ML-r2SCAN gives a neutral Fe vacancy defect in CaFe2 (I4/mcm, tetragonal) (in the iron-rich limit) a formation energy E_f of 1.13 eV.

ML-r2SCAN gives a neutral O vacancy in Y8Te3WO24 (Pnnm) (O-rich) a formation energy E_f of 2.17 eV.

ML-r2SCAN predicts that a neutral Zn vacancy defect in CaZn13 (Fm-3c, cubic) (in the zinc-rich limit) has a formation energy E_f of 0.56 eV.

ML-r2SCAN predicts that a neutral O vacancy defect in As6CaO24Zr4 (R-3, rhombohedral) (in the oxygen-rich limit) has a formation energy E_f of 2.65 eV.

ML-r2SCAN gives a neutral Au vacancy defect in AuEuSn (Pnma, orthorhombic) (in the gold-rich limit) a formation energy E_f of 1.54 eV.

ML-r2SCAN predicts that a neutral Si vacancy defect in MnSiTi (P-62m, hexagonal) (in the silicon-rich limit) has a formation energy E_f of 3.03 eV.

ML-r2SCAN predicts that a neutral Se vacancy in Se5Y3 (I4/mcm) (Se-rich) has a formation energy E_f of 0.70 eV.

ML-r2SCAN gives a neutral N vacancy defect in AuMn2N (Fmmm, orthorhombic) (in the nitrogen-rich limit) a formation energy E_f of 1.62 eV.

ML-r2SCAN predicts that a neutral Ni vacancy defect in Mo4NiV9 (P6_3/mmc, hexagonal) (in the nickel-rich limit) has a formation energy E_f of 2.95 eV.

ML-r2SCAN gives a neutral Cu vacancy in YCu3S3 (R-3) (Cu-rich) a formation energy E_f of 0.07 eV.

ML-r2SCAN predicts that a neutral O vacancy defect in Al2O9Rb3SbSr2 (P-1, triclinic) (in the oxygen-rich limit) has a formation energy E_f of 3.87 eV.

ML-r2SCAN predicts that a neutral Al vacancy in SrMnAl4 (Pmma) (Al-rich) has a formation energy E_f of 1.41 eV.

ML-r2SCAN+rVV10 predicts that a neutral S vacancy in Cd5TeS4 (R3m) (S-rich) has a formation energy E_f of 2.92 eV.

ML-r2SCAN predicts that a neutral Pd vacancy defect in CaLaPd4 (P-3m1, trigonal) (in the palladium-rich limit) has a formation energy E_f of 1.31 eV.

ML-r2SCAN predicts that a neutral Mg vacancy in MgOsH8 (I-4) (Mg-rich) has a formation energy E_f of 3.81 eV.

ML-r2SCAN gives a neutral O vacancy defect in O3Pd2Tl (R-3m, rhombohedral) (in the oxygen-rich limit) a formation energy E_f of 2.41 eV.